ZnSe/In0.25Al0.75P0.5Sb0.5 interface on AlAs(110) by ML-HSE06 + SOC (remark: this method failed a lab check) -> electron barrier from the first layer into the second -0.11 eV
In0.3125Ga0.6875Sb/AlAs0.125Sb0.875 on InAs(110) by ML-HSE06 + SOC (remark: this method failed a lab check) -> electron barrier from the first layer into the second 0.43 eV